These calculated values have been blurred a little, so none is exact

Compound  Symmetry  System  Functional  Remark  Result
α-Al2O3  -  nearest-neighbour pair of the O vacancy and Y on the Al sublattice  approximate HSE06  -  stabilization energy of the pair in Y_Al(0) + v_O(-1) → Y_Al–v_O(-1) 1.81 eV
HfO2  Pca21  complex of one C atom in place of a host O atom and substitutional F on the O site at nearest-neighbour separation  approximate HSE06  -  binding energy at E_F = the conduction band's bottom -0.22 eV
InGaZnO4  P2/m  Zn on Ga's site next to Zn on Ga's site, an ordered alloy  approximate HSE06  -  binding energy (positive if they attract) (Zn_Ga(-1) + Zn_Ga(-1) → Zn_Ga–Zn_Ga(-2)) -0.67 eV
wurtzite GaN  -  Al on the Ga site next to a N interstitial  approximate HSE06  -  neutral-state association energy -0.06 eV
silicon  -  P on Si's site next to Sb on Si's site  approximate HSE06  -  pair binding energy (P_Si(+1) + Sb_Si(+1) + e⁻ → P_Si–Sb_Si(+1)) -0.06 eV
rhombohedral LaAlO3  -  one N atom in place of a host O atom adjacent to N at a site normally held by O  approximate HSE06  -  binding energy when E_F lies at the valence band's top -0.73 eV
monoclinic ZrO2  -  first-neighbour pair formed by the C_O substitutional defect and substitutional Sr on the Zr site  approximate HSE06  C_O–Sr_Zr(+4) is lower with its parts further apart; the host may rearrange around C_O–Sr_Zr(+4); C_O–Sr_Zr(+4) may not be converged; C_O(+6) may not be converged  fixed-charge binding energy (q = +4) 2.71 eV
SiGe, ordered as zinc blende (the real alloy is random)  -  nearest-neighbour configuration of the V_Ge defect and the C-on-Si substitution  approximate HSE06  C_Si–v_Ge(-1) can rearrange into a lower defect; C_Si(0) can rearrange into a lower defect; v_Ge(-1) can rearrange into a lower defect  binding energy evaluated at mid-gap 0.21 eV
bulk 2H-WS2  -  Cl on the S sublattice and a single Cl atom replacing S on neighbouring sites  approximate HSE06  -  stabilization energy of the pair in Cl_S(0) + Cl_S(0) + e⁻ → Cl_S–Cl_S(-1) -0.01 eV
wurtzite AlN  -  Si occupying one Al site and Be on the Al sublattice side by side  approximate HSE06  -  complex binding energy, Be_Al(-1) + Si_Al(+1) → Be_Al–Si_Al(0) 0.92 eV
Cu2O  Pn-3m  complex of a missing Cu atom and the Cu vacancy  approximate HSE06  the host may rearrange around v_Cu(0)  complex binding energy with E_F at the valence band's top 0.43 eV
4H-SiC  P63mc  Ga on Si's site next to vanadium (V, which isn't a vacancy) on Si's site  approximate hybrid DFT (HSE06)  -  association energy (> 0 is attractive) for EF = Ev + Eg/2 0.35 eV
α-quartz SiO2  -  single Ge atom replacing Si and the Cu interstitial on neighbouring sites  approximate HSE06  the host may rearrange around Ge_Si–Cu_i(-1); the host may rearrange around Cu_i(-1)  equilibrium binding energy at the conduction band's bottom 1.76 eV
bulk 2H-MoS2  -  Cl on S's site next to F on S's site  approximate HSE06  -  neutral binding energy 0.32 eV
zinc-blende GaAs  -  Be on Ga's site next to Be on Ga's site  approximate HSE06  -  binding energy (positive if they attract) (Fermi level at the valence band's top) 0 eV
quartz-type GeO2  -  nearest-neighbor pair of F on the O site and a F_O substitution  approximate HSE06  -  binding energy of the complex formed via F_O(-1) + F_O(-1) → F_O–F_O(-2) -0.38 eV
zircon, ZrSiO4  -  F_O-H_i complex  approximate HSE06  the host may rearrange around F_O(-1)  binding energy (Fermi level at the host's own trapped electron's level) -0.05 eV
HfZrO4  Pc  Sc_Hf-H_i pair, an ordered alloy  approximate HSE06  -  binding energy with pair and constituents neutral 5.18 eV